Properties predicted by machine learning for real and hypothetical materials:

When BP(110) (F-43m) grown on MoS2(0001) (P63/mmc) is calculated with ML-r2SCAN+rVV10 (remark: this method failed a lab check), the work of separation is 0.3 J/m^2.

We ran ML-r2SCAN+rVV10 on BaGeF6(01-12) (R-3m) grown on SrTiO3(110) (Pm-3m) (remark: this method failed a lab check) and found that its work of separation is 0.9 J/m^2.